A fitted model's guesses for possibly hypothetical materials:

We ran ML-r2SCAN meta-GGA on the (10-11) face of YZn5 (space group P6/mmm) and found that its surface energy is 1.3 J/m2. We ran ML-r²SCAN+rVV10 on the (11-21) face of CaZn2 (space group P6/mmm) and found that its surface energy is 1.0 J/m2. We ran ML-r²SCAN+rVV10 on the (001) surface of KAl6O2N5 (space group P-4m2) and found that its surface energy is 0.7 J/m2. When the (201) face of ErScAgAsSe3 (space group Cm) is calculated with ML-r2SCAN meta-GGA, the surface energy is 0.5 J/m2.